Machine-learning estimates, not calculations

We ran surrogate HSE06 on Ca on Hf's site next to interstitial Na in monoclinic HfO2 (P21/c) and found that its E_bind (positive = bound) for neutral pair from neutral constituents is 4.49 eV.
When Mg on Al's site next to interstitial Cl in α-Al2O3 (R-3c) is calculated with ML-HSE06, the E_bind (positive = bound) for Fermi energy at the conduction band edge is 0.08 eV.